zinc aluminum selenide (I-4); ML-r²SCAN; mean lattice thermal conductivity with one isotope of each element at 300 K by the Boltzmann equation in r2SCAN 9.5 W/(m K)
AuAgK4P2 (C2/m); ML-r²SCAN+rVV10; mean lattice thermal conductivity with one isotope of each element at 300 K by the Boltzmann equation in r2SCAN 1.36 W/(m K)
InI2O6 (R3), at 300 K; ML-r²SCAN+rVV10; isotopically pure lattice thermal conductivity 1.62 W/(m K)
La3TbO6 (Pca21), temperature: 300; ML-r²SCAN; mean lattice thermal conductivity with one isotope of each element at 300 K by the Boltzmann equation in r2SCAN 3.23 W/(m K)